Calculated results with some random noise added

approximate HSE06 predicts that the N_O substitutional defect adjacent to S at a site normally held by O in wurtzite ZnO (remark: N_O–S_O can rearrange into a lower defect; the host may rearrange around N_O(+3)) has an association energy for N_O(+3) + S_O(0) → N_O–S_O(+3) of 0.6 eV.